ML estimates for real and hypothetical materials.

ML-r²SCAN+rVV10 run on ZnGa2As2 (space group P-3m1, no. 164) finished: plasma frequency = 2.34 eV
ML-r2SCAN run on ScHfCS (space group P-3m1, no. 164) finished: plasma frequency = 3.13 eV
ML-r2SCAN run on Cr6MnFe (space group Pm-3) finished: plasma frequency = 2.08 eV
ML-r2SCAN run on Nb5W3 (space group Cmmm) finished: plasma frequency = 7.37 eV
ML-r2SCAN run on SrZrLa4 (space group P6/mmm, no. 191) finished: plasma frequency = 2.47 eV
ML-r2SCAN run on Sr3Pd4Sn2 (space group C2/m, no. 12) finished: plasma frequency = 3.82 eV
ML-r2SCAN run on Fe6Co9GeC2 (space group C2/m, no. 12) finished: plasma frequency = 3.06 eV
ML-r2SCAN run on Ta4V3SiP3 (space group P21/c) finished: plasma frequency = 2.97 eV
ML-r2SCAN run on ScGa2 (space group P6/mmm) finished: plasma frequency = 5.18 eV
ML-r2SCAN run on Ta2Ni3Rh4 (space group C2/m, no. 12) finished: plasma frequency = 3.36 eV
ML-r2SCAN run on V3Rh4Zn (space group Pmma) finished: plasma frequency = 2.56 eV
ML-r2SCAN run on Mg3In4Sn (space group C2/m, no. 12) finished: plasma frequency = 7.61 eV
ML-r2SCAN run on Ba4Sr6La5In15 (space group P4/mmm, no. 123) finished: plasma frequency = 2.89 eV
ML-r2SCAN run on Ir6Pt5Sn (space group Immm, no. 71) finished: plasma frequency = 4.19 eV
ML-r2SCAN run on Mn2Al3 (space group P-1) finished: plasma frequency = 2.35 eV
ML-r2SCAN run on Ti2Al3C4 (space group P3m1, no. 156) finished: plasma frequency = 3.31 eV